Machine-learning estimates, not calculations

crystal; space group; case; theory; remark; result
LiTaO3; R3c; Na migration by the interstitial mechanism, rhombohedral, charge +1; ML-predicted HSE06; -; migration barrier 1.47 eV
alpha-Al2O3; -; substitutional F on the O site adjacent to one Fe atom in place of a host Al atom; ML-estimated HSE06; -; neutral-state association energy 4.64 eV
hexagonal La2O3; -; Cl_O-O_i pair; surrogate HSE06; -; binding energy (positive if they attract) (Cl_O(+1) + O_i(0) → Cl_O–O_i(+1)) 0.15 eV
wurtzite AlN; -; P replacing an Al atom next to a Zr_Al substitution; estimated HSE06; shallow levels aren't counted; (-1/-2) level measured from the valence band maximum 5.07 eV
polar orthorhombic HfO2; -; nearest-neighbor pair of interstitial O and a Co interstitial; ML-HSE06; shallow levels aren't counted; transition level above valence band (-3/-5) 6.04 eV
zinc-blende BAs; -; interstitial Cr atom [+1]; ML-predicted r2SCAN; -; migration barrier 1.91 eV
InGaZnO4; P2/m; Li_Ga-S_O complex, an ordered alloy; surrogate HSE06; shallow levels aren't counted; ε(+4/+2) referenced to the valence band edge 1.03 eV
quartz-type GeO2; -; interstitially diffusing Fe carrying total charge 0; surrogate r2SCAN; -; diffusion barrier 0.42 eV